ML-r2SCAN meta-GGA predicts that crystalline TiVN2 deposited on a-ZrO2, with 4.5 interfacial O atoms per nm² (remark: a learned potential made the glass) has an unrelaxed W_sep of 4.3 J m-2.
ML-HSE06 + SOC predicts that AlP/In0.5Al0.5As0.625P0.375 grown on GaAs(110) (remark: this method failed a lab check) has a valence-band offset (AlP minus In0.5Al0.5As0.625P0.375) of -0.6 eV.
ML-PBEsol + SOC predicts that Ca4NiGe8Pd21 (space group I-43m) has an intrinsic resistivity at 300 K of 61 uOhm cm.
ML-r2SCAN+rVV10 with HSE06 band edges predicts that the trigonal GeO2 (10-11)/AlP (110) heterojunction has a valence-band offset (GeO2 minus AlP) of -2.8 eV.
ML-r2SCAN meta-GGA gives Ba3Ir deposited on a-HfO2, with 7 interfacial O atoms per nm² (remark: a learned potential made the glass) an unrelaxed W_sep of 2.7 J m-2.
ML-r2SCAN+rVV10 with HSE06 band edges predicts that Ta2GaC (0001)/SrGa2Te4 (110), fit 2 (remark: this method failed a lab check) has a ΦBn of 0.1 eV.
ML-r2SCAN with HSE06 band edges gives La at the Sr position (La_Sr) in Sr4Ta2O9 (space group P63/m) (in the growth that favours it most) (remark: further charges may be stable) a formation energy with the Fermi level at midgap of -1.3 eV.
ML-r2SCAN meta-GGA predicts that the SrCaLuTaO6 (02-21) surface (space group R3) has a surface energy per unit area of 1.4 J m-2.